Machine-learning estimates, not calculations

According to surrogate r2SCAN+rVV10, cubic YZn (100) with a cubic Nb3Al2C (100) overlayer has a work of interfacial separation of 3.4 J m-2.

At the surrogate r2SCAN+rVV10 level, tetragonal Ca4Sb2O (001) with a cubic ZrC (100) overlayer (remark: this method failed a lab check: work of separation) shows a work of interfacial separation of 0.8 J m-2.

According to surrogate r2SCAN+rVV10, orthorhombic CaBr2 (110) with an AuCu3-type TmIn3 (110) overlayer (remark: this method failed a lab check: work of separation) has a work of interfacial separation of 0.6 J m-2.

At the surrogate r2SCAN+rVV10 level, γ-Sr2GeSe4 (010) with a D88 Ti5Si3 (10-10) overlayer (remark: this method failed a lab check: work of separation) shows a work of interfacial separation of 2.3 J m-2.

According to surrogate r2SCAN+rVV10, Im-3m Nb(100) on Cmcm BaPd(010) has a work of interfacial separation of 1.7 J m-2.

At the surrogate r2SCAN+rVV10 level, orthorhombic BaI2 (001) with a trigonal CaI2 (0001) overlayer shows a work of interfacial separation of 0.1 J m-2.

According to surrogate r2SCAN+rVV10, L12 Ni3Si (110) with a trigonal ZrTe2 (0001) overlayer has a work of interfacial separation of 1.8 J m-2.

According to surrogate r2SCAN+rVV10, cubic FeCo (110) with a tetragonal TiH2 (101) overlayer has a work of interfacial separation of 3.5 J m-2.